Estimates, from a fitted model

For each compound: ML-estimated band-gap energy [electron volts]; ML-estimated total thermal conductivity [W/(m K)]; ML-estimated enthalpy of formation from the elements [eV/atom]
La2Ga0.33Sb0.8As0.2S5: 1.94, 0.89, -1.65
YbP2GdO8: 4.38, 5.0, -3.29
Ce0.8Dy0.2NbO4: 3.23, 2.22, -3.44
CdPO3: 4.66, 3.04, -2.09
CsTl2TeS6: 2.01, 0.492, -0.40
In0.1Sc0.9F3: 8.81, 5.8, -4.11
Ca2.91Er1.09Bi3 (I-43d): 0.26, 1.16, -0.99
FeC2(ON)2: 3.38, 3.97, -0.57
ordered NdBr0.25Cl0.75O (P4/nmm): 4.84, 2.40, -3.43
LaMg3P3: 1.12, 3.38, -1.06
Sb1.98Cr0.02Te3: 0.27, 1.30, -0.12
AgZn2AlS4: 3.25, 1.75, -0.98
Na0.95Li0.05InI4O12: 4.25, 1.10, -0.71
W0.96Mo0.04Se2: 1.57, 27.7, -0.65
Sr3Bi4S9: 1.08, 0.86, -1.10
Ca0.66Sm1.34CoO4: 1.72, 2.24, -2.89
SrCa2N2: 2.37, 3.49, -0.89
LuSbH8: 2.41, 2.61, -0.04
HoMn0.7Zn0.3O3: 1.87, 2.15, -2.99
Ta4V4SbSe26: 0.65, 0.92, -0.60
Tl0.85Rb0.15Cl: 3.50, 0.379, -1.22
Tl3PS3: 2.02, 0.451, -0.39
Bi2AsS2 (C2/m): 0.63, 0.84, -0.26
Cs2P4Mn3O14: 5.28, 1.78, -2.53